Machine-learning estimates, not calculations

hexagonal MgB2(0001) on top of cubic YSe(100) / ML-estimated r2SCAN+rVV10 / interface separation energy 2.8 J/m²
inverse perovskite Ti3AlN(110) on top of cubic V3Sb(110) / ML-estimated r2SCAN+rVV10 / interface separation energy 5.5 J/m²
Ti(0001)/MgF2(101) / ML-estimated r2SCAN+rVV10 (remark: this method failed a lab check: a work of adhesion's change between two substrates) / work of interfacial separation per unit area 1.2 J/m²
MgCu2-type ZrW2(100) on top of monoclinic Hf2Te(001) / ML-estimated r2SCAN+rVV10 / interface separation energy 2.5 J/m²
cubic PbSe(100) on top of cubic FeSi(100) / ML-estimated r2SCAN+rVV10 / interface separation energy 1.8 J/m²
cubic LaPb3(100) on top of tetragonal SnO2(100) / ML-estimated r2SCAN+rVV10 (remark: this method failed a lab check: work of separation) / interface separation energy 1.9 J/m²
body-centered cubic Nb(100) on top of tetragonal BaTe3(100) / ML-estimated r2SCAN+rVV10 (remark: this method failed a lab check: work of separation) / interface separation energy 3.1 J/m²
orthorhombic Ag2SiO3(011) on top of orthorhombic InS(010) / ML-estimated r2SCAN+rVV10 / interface separation energy 1.3 J/m²
tetragonal BaNb4O6(100) on top of cubic NiAl(110) / ML-estimated r2SCAN+rVV10 / interface separation energy 2.5 J/m²
cubic FeRh(110) on top of orthorhombic TlAgTe(001) / ML-estimated r2SCAN+rVV10 (remark: this method failed a lab check: work of separation) / interface separation energy 1.6 J/m²
I4/mmm TiH2(101) on I4/mcm Nb5Si3(100) / ML-estimated r2SCAN+rVV10 / interface separation energy 3 J/m²
tetragonal W2B(211) on top of cubic AgBr(100) / ML-estimated r2SCAN+rVV10 (remark: this method failed a lab check: work of separation) / interface separation energy 1.6 J/m²
cubic NiAl(111) on top of cubic ZrC(100) / ML-estimated r2SCAN+rVV10 / interface separation energy 3.2 J/m²
orthorhombic Si2CN4(100) on top of rhombohedral AlF3(01-12) / ML-estimated r2SCAN+rVV10 / interface separation energy 0.9 J/m²
tetragonal Pr2O2Te(101) on top of orthorhombic GeS(100) / ML-estimated r2SCAN+rVV10 / interface separation energy 0.5 J/m²
Os(0001) on Li-ended LiAlO2(101) (γ-LiAlO2 structure) / ML-estimated r2SCAN+rVV10 (remark: this method failed a lab check: a work of adhesion's change between two substrates) / work of interfacial separation per unit area 0.9 J/m²